Values estimated by a neural network for known or invented materials (not simulated directly):

[ML-r2SCAN with HSE06 band edges] AgGaSeS (#24), S monovacancy (remark: further charges may be stable): (0/-1) thermodynamic transition level above the valence band edge = 1.54 eV
[ML-r2SCAN with HSE06 band edges] BeSnAs2 (I-42d), Sn on As's site (remark: further charges may be stable): (0/-1) thermodynamic transition level above the valence band edge = 0.55 eV
[ML-r2SCAN with HSE06 band edges] barium gadolinium fluoride (BaGdF5) (#15), O incorporated on the F sublattice (remark: further charges may be stable): (0/-1) thermodynamic transition level above the valence band edge = 3.91 eV
[ML-HSE06] CaGa2S4 (Fddd), Li on Ca's site (remark: further charges may be stable): (0/-1) thermodynamic transition level above the valence band edge = 0.40 eV
[ML-r2SCAN with HSE06 band edges] Cu2CdSiTeSe3 (#8), N incorporated on the Se sublattice (remark: further charges may be stable): (0/-1) thermodynamic transition level above the valence band edge = 0.12 eV
[ML-r2SCAN+rVV10 with HSE06 band edges] SrY2Si2S8 (Cc), Li on Sr's site (remark: further charges may be stable): (0/-1) thermodynamic transition level above the valence band edge = 0.93 eV
[ML-HSE06] W2SeS3 (Pm), W vacancy (remark: further charges may be stable): (0/-1) thermodynamic transition level above the valence band edge = 0.39 eV
[ML-HSE06] RbBSe3 (#14), Sb incorporated on the Se sublattice (remark: further charges may be stable): (0/-1) thermodynamic transition level above the valence band edge = 0.98 eV
[ML-r2SCAN with HSE06 band edges] K3(CO3)F (#167), N incorporated on the O sublattice (remark: further charges may be stable): (0/-1) thermodynamic transition level above the valence band edge = 3.49 eV
[ML-HSE06] Cu2ZnSiS4 (Im-3), Si vacancy (remark: further charges may be stable): (0/-1) thermodynamic transition level above the valence band edge = 0.74 eV
[ML-HSE06] Sr2AlGeP (P21/m), C on P's site (remark: further charges may be stable): (0/-1) thermodynamic transition level above the valence band edge = 0.27 eV
[ML-HSE06] Cd5TeS4 (I-4m2), Li on Cd's site (remark: further charges may be stable): (0/-1) thermodynamic transition level above the valence band edge = 0.10 eV